Surrogate-model predictions

With ML-r2SCAN+rVV10, we obtain for iridium(100) [Fm-3m] on top of barium sulfide (100) [Fm-3m] (remark: this method failed a lab check: work of separation) a work of interfacial separation of 1.63 J/m2.
With ML-r2SCAN+rVV10, we obtain for P-3m1 MgO2H2(0001) on Fm-3m PbF2(111) a work of interfacial separation of 0.37 J/m2.
Calculations on osmium dioxide (101) covered by hafnium(0001) with ML-r2SCAN+rVV10 (remark: this method has passed no lab check, and failed one on pairs that react) yield a work of separation (WoS) of 5.51 J/m2.
Calculations on tantalum pentoxide (110) covered by chromium(110) with ML-r2SCAN+rVV10 (remark: this method failed a lab check: a work of adhesion's change between two substrates) yield a work of separation (WoS) of 1.61 J/m2.
With ML-r2SCAN+rVV10, we obtain for diiridium phosphide (100) [Fm-3m] on top of copper tantalum selenide (110) [P-43m] (remark: this method failed a lab check: work of separation) a work of interfacial separation of 1.57 J/m2.
With ML-r2SCAN+rVV10, we obtain for potassium magnesium fluoride (100) [Pm-3m] on top of zinc aluminum selenide (100) [I-4] a work of interfacial separation of 0.21 J/m2.
Calculations on Fm-3m ZrB12(100) on I4/mmm Ba4Sb2O(001) with ML-r2SCAN+rVV10 (remark: this method failed a lab check: work of separation) yield a work of interfacial separation of 1.56 J/m2.
Calculations on scandium dodecaboride (110) [Fm-3m] on top of LaZn(110) [Pm-3m] with ML-r2SCAN+rVV10 yield a work of interfacial separation of 3.58 J/m2.
Calculations on indium monoselenide (0001) [P-6m2] on top of BaCu2Se2(101) [Pnma] with ML-r2SCAN+rVV10 yield a work of interfacial separation of 0.25 J/m2.
Calculations on thallium bromide (100) [Pm-3m] on top of Cu2HgGeS4(001) [I-42m] with ML-r2SCAN+rVV10 yield a work of interfacial separation of 0.34 J/m2.
With ML-r2SCAN+rVV10, we obtain for CaZn2As2(0001) [P-3m1] on top of vanadium pentoxide (001) [P2_1/m] a work of interfacial separation of 0.6 J/m2.
Calculations on beryllium aluminate (100) [Pnma] on top of Sr2In2O5(100) [Ima2] with ML-r2SCAN+rVV10 yield a work of interfacial separation of 2.13 J/m2.
Calculations on Ti2AlC(0001) [P6_3/mmc] on top of Sc5Ge3(0001) [P6_3/mcm] with ML-r2SCAN+rVV10 yield a work of interfacial separation of 3.45 J/m2.
Calculations on tantalum nitride (10-10) [P-6m2] on top of TiW(111) [Fd-3m] [bcc (111)] with ML-r2SCAN+rVV10 yield a work of interfacial separation of 3.47 J/m2.
With ML-r2SCAN+rVV10, we obtain for pentaniobium trisilicide (100) [I4/mcm] on top of lithium(110) [Im-3m] a work of interfacial separation of 2.14 J/m2.
Calculations on antimony(01-15) [R-3m] on top of nickel(100) [Fm-3m] with ML-r2SCAN+rVV10 yield a work of interfacial separation of 2.53 J/m2.
Calculations on Cmcm CaAg(010) on Fm-3m Co(110) with ML-r2SCAN+rVV10 yield a work of interfacial separation of 2.2 J/m2.
With ML-r2SCAN+rVV10, we obtain for gallium oxide (01-12) [R-3c] on top of carbon(110) [Fd-3m] a work of interfacial separation of 2.28 J/m2.
With ML-r2SCAN+rVV10, we obtain for I4/mcm Ta2Si(112) on P4/mmm TiAl(101) a work of interfacial separation of 4.07 J/m2.
Calculations on Fm-3m Ac(111) on Pm-3m Cu3Au(111) with ML-r2SCAN+rVV10 yield a work of interfacial separation of 2.58 J/m2.
Calculations on AlGaN2(010) [Pmc2_1] [wurtzite (10-10)] on top of platinum(II) sulfide (112) [P4_2/mmc] with ML-r2SCAN+rVV10 yield a work of interfacial separation of 1.73 J/m2.
Calculations on barium titanate (210) [P4mm] on top of La2GeI2(0001) [R-3m] with ML-r2SCAN+rVV10 yield a work of interfacial separation of 0.36 J/m2.
Calculations on dinickel silicide (001) [Pnma] on top of potassium bismuthide (0001) [P6_3/mmc] with ML-r2SCAN+rVV10 (remark: this method failed a lab check: work of separation) yield a work of interfacial separation of 0.99 J/m2.
Calculations on I41md TaP(101) on P63mc AlN(10-10) with ML-r2SCAN+rVV10 (remark: this method failed a lab check: work of separation) yield a work of interfacial separation of 1.88 J/m2.
Calculations on P63/mcm Nb5N6(0001) on R-3m KNdTe2(0001) with ML-r2SCAN+rVV10 (remark: this method failed a lab check: work of separation) yield a work of interfacial separation of 0.98 J/m2.
Calculations on I4/mmm ZrAl3(101) on Pm-3m MgPd(111) with ML-r2SCAN+rVV10 yield a work of interfacial separation of 3.4 J/m2.
Calculations on triiron silicide (111) [Fm-3m] on top of indium phosphide (111)B [F-43m] with ML-r2SCAN+rVV10 (remark: this method failed a lab check: work of separation) yield a work of interfacial separation of 3.14 J/m2.
Calculations on Ti3AlC(111) [Pm-3m] on top of FeNi3(111) [Pm-3m] with ML-r2SCAN+rVV10 yield a work of interfacial separation of 4.78 J/m2.
Calculations on P42/m La2Pd2O5(100) on P42/mnm MgF2(101) with ML-r2SCAN+rVV10 yield a work of interfacial separation of 0.85 J/m2.
Calculations on gallium arsenate (01-12) [P3_121] on top of holmium nitride (100) [Fm-3m] with ML-r2SCAN+rVV10 yield a work of interfacial separation of 1.41 J/m2.
Calculations on molybdenum phosphide (10-10) [P-6m2] on top of iridium trifluoride (10-11) [R-3c] with ML-r2SCAN+rVV10 (remark: this method failed a lab check: work of separation) yield a work of interfacial separation of 1.96 J/m2.
Calculations on YCo5(10-10) [P6/mmm] on top of vanadium(100) [Im-3m] with ML-r2SCAN+rVV10 yield a work of interfacial separation of 5.29 J/m2.